ML-r2SCAN gives amorphous Si41Al40Sc19 oxynitride with 31% N (remark: a learned potential made the glass) an energy of formation (E_form) of -2.5 eV per atom.

ML-r2SCAN predicts that amorphous Si40La33Cr16Al11 oxide (remark: a learned potential made the glass) has an energy of formation (E_form) of -3.1 eV per atom.